Please note that all values here are machine-learned estimates of the indicated method's results, not actual calculations or measurements. Some random noise has been added.

In the case of As substituting for Si directly beside the Se-on-C substitution in SiC (P63mc), the binding energy (cost of moving the two defects far apart, all species neutral) from ML-HSE06 is 1.07 eV.
For an extra Mn atom between lattice sites at the junction of Os (hcp) and Si(001) (remark: an idealized interface), the segregation energy per atom (most stable interface position minus a position inside the semiconductor) at the ML-r2SCAN level of theory is about -2.1 eV.
In this work, the interfacial segregation energy (energy at the preferred interface site, taking the semiconductor interior as zero) for an extra C atom between lattice sites at the Ge(001) face beneath a layer of Hf5Sn3 (remark: an idealized interface) at the ML-r2SCAN level is -3.61 eV.
The ML-HSE06 number for the defect-defect binding energy of one Sb atom in place of a host Si atom and a single Ba atom replacing Si on neighbouring sites in silicon (remark: all defects neutral) is about 1.7 eV.
As for an interface holding 4.8 C atoms per square nanometre between Ru(0001) and ε-TaN-type TaN(11-20) (remark: not checked against measurements), the interfacial work of separation (both surfaces relaxed, impurity retained by the one that binds it more strongly) with ML-r2SCAN comes out at 1.5 J/m2.
Applied to the Ag(001)/Nb2O5(111) (B-type pentoxide structure) boundary decorated with 6.0e14 F atoms per square centimetre (remark: this method failed a lab check: a work of adhesion's change between two substrates), ML-r2SCAN+rVV10 gives the relaxed work of separation as about 1.2 J/m2.
For a system consisting of a film of In(101) on B-type pentoxide-type Ta2O5(111) with O at a dose of 2.0e14 cm^-2 at the interface (remark: this method failed a lab check: a work of adhesion's change between two substrates), the ML-r2SCAN+rVV10 work of separation (relaxed, with the impurity staying on whichever surface gives the lower energy) is 0.9 J/m².
The defect binding energy (pair and separate parts all uncharged, positive means bound) that ML-HSE06 assigns to the first-neighbour pair formed by a single Be atom replacing Ge and N on a host lattice site in germanium is 1.53 eV.
ML-HSE06 | the Mg-on-Ge substitution and C at an interstitial site side by side in SiGe (remark: all defects neutral) | pair binding energy | 2.7 eV
When a vacant site bordered by four B in substitutional positions in germanium with interstitial Ag attached is treated with ML-HSE06, the interstitial detachment energy (cost of moving the added interstitial far from the cluster, all species neutral) is 3.9 eV.
The entry for the 1NN complex of substitutional As on the P site with an extra N atom between lattice sites in InP (F-43m) (remark: all defects neutral) records the ML-HSE06 defect-defect binding energy as 0.45 eV.
The entry for an extra Na atom between lattice sites at the interface between Pd3Sn and SiGe(001) (remark: an idealized interface) records the ML-r2SCAN segregation energy (negative when the best interface site is more stable than a site inside the semiconductor) as -1.1 eV.
The ML-HSE06 data give the binding energy (energy released when two neutral defects form a neutral pair) for the 1NN complex of the Nb_i defect with the Zr_i defect in bulk 2H-MoS2 as 0.74 eV.
